These calculated values have been blurred a little, so none is exact.

Approximate DFT-HSE06 | Ga on Si's site next to interstitial F in zinc-blende SiGe (F-43m, an ordered alloy) (remark: Ga_Si–F_i(0) can rearrange into a lower defect; Ga_Si–F_i can rearrange into a lower defect; F_i can rearrange into a lower defect) | complex binding energy (neutral pair from neutral constituents, energy released on pairing) | 1.11 eV
Question: For Ga on Si's site next to N on C's site in 4H-SiC (P63mc), what is the complex binding energy (neutral pair from neutral constituents, energy released on pairing) in approximate DFT-HSE06? Answer: 4.14 eV.
[approximate DFT-HSE06] The complex binding energy (neutral pair from neutral constituents, energy released on pairing) for Na on Mg's site next to interstitial H in MgO (Fm-3m) is about 6.5 eV.
When a F interstitial defect adjacent to S replacing C in 4H-silicon carbide (P63mc) is treated with approximate DFT-HSE06, the complex binding energy (neutral pair from neutral constituents, energy released on pairing) is about 3.9 eV.
Within approximate DFT-HSE06, the complex binding energy (neutral pair from neutral constituents, energy released on pairing) for an O vacancy defect adjacent to N replacing O in monoclinic hafnium oxide comes to about 3.38 eV.
Entry for Sr on Zr's site next to Y on Zr's site in monoclinic ZrO2 (P21/c) (remark: the host may rearrange around Sr_Zr–Y_Zr(0); the host may rearrange around Sr_Zr(0)): approximate DFT-HSE06 complex binding energy (neutral pair from neutral constituents, energy released on pairing) = about 0.6 eV.
Entry for a H interstitial defect adjacent to a substitutional B atom in α-germanium: approximate DFT-HSE06 complex binding energy (neutral pair from neutral constituents, energy released on pairing) = about 1.6 eV.
Next is Y replacing Zr adjacent to Sr replacing Zr in monoclinic zirconia (P21/c) (remark: the host may rearrange around Sr_Zr–Y_Zr(0); the host may rearrange around Sr_Zr(0)), where approximate DFT-HSE06 puts the complex binding energy (neutral pair from neutral constituents, energy released on pairing) at 0.95 eV.
The approximate DFT-HSE06 prediction for the complex binding energy (neutral pair from neutral constituents, energy released on pairing) of a H interstitial defect adjacent to Ca replacing Ga in wurtzite gallium nitride (P63mc) is 4.58 eV.
Using approximate DFT-HSE06, we find that the complex binding energy (neutral pair from neutral constituents, energy released on pairing) for a H interstitial defect adjacent to a substitutional C atom in diamond-cubic germanium is 2.21 eV.
